Cr₂Sr₂O₅ (Ima2) by ML-r²SCAN+U -> stiffness matrix element C44 65.6 GPa
Ga₂Rh₄MnHf (R3m) by ML-DFT (r2SCAN) -> density of states at the Fermi energy 0.275 per eV per atom
ordered CaIn₀.₅Ga₀.₅ (P6₃/mcm) by ML-DFT (r2SCAN) -> interband ε_2 at 5 eV 4.90
TaSr₁₅P₂N₁₅ (Pnma) by ML-DFT (r2SCAN) -> specific isochoric heat capacity c_v at T = 298 K 0.385 J/(g K)
TiAl(101)/B-ended W₂B(001) by ML-r²SCAN+rVV10 -> metal–substrate distance 1.46 angstrom
CeMo₄O₈H₂Br (Cc) by ML-r²SCAN+U -> stiffness matrix element C66 47.7 GPa
BiGa₂As (P4̄m2) by ML-r²SCAN+rVV10 -> universal anisotropy factor A_U 0.54
AgAlNa₄P₂ (C2/m) by ML-r²SCAN+rVV10 -> valence band DOS mass 1.86 m₀
zinc zirconate (R3̄) by ML-r²SCAN shifted to the HSE06 gap -> optical absorption edge at 10 μm⁻¹ (direct transitions only) 5.94 eV
MnGeAsO (P4/nmm) by ML-r²SCAN+rVV10 -> lowest volume plasmon energy E_p 14.9 eV
rhodium(III) sulfide (R3̄) by ML-DFT (r2SCAN) -> optical dielectric constant (real part, 633 nm) 11.0
Sn₂ZnLa₂ (C2/m) by ML-DFT (r2SCAN) -> interband ε_2 at 0.75 eV 27.8